Ir-Co compound Ir3Co2 (R-3)
functional: ML-r2SCAN meta-GGA
ρ(300 K): 35 μΩ cm

BaNa2Y9Mg2Ge5 (R-3m)
functional: ML-DFT (PBEsol)
ρ(300 K): 104 μΩ cm

Ba7Zn3Cu2Sn7Pd9 (R3m)
functional: ML-PBEsol+SOC
ρ(300 K): 61 μΩ cm

Ca5Ga2GeMo3C3 (I4/mmm)
functional: ML-r2SCAN meta-GGA
ρ(300 K): 48 μΩ cm

Ba8VIrAu2 (C2/c)
functional: ML-r2SCAN meta-GGA
ρ(300 K): 133 μΩ cm

Sc-Cd-Sn compound Sc2Cd5Sn5 (Pnna)
functional: ML-r2SCAN meta-GGA
ρ(300 K): 39 μΩ cm

MnIrSi (I4mm)
functional: ML-r2SCAN meta-GGA
ρ(300 K): 29 μΩ cm

yttrium indium oxide Y4In3O (Cmmm)
functional: ML-r2SCAN meta-GGA
ρ(300 K): 54 μΩ cm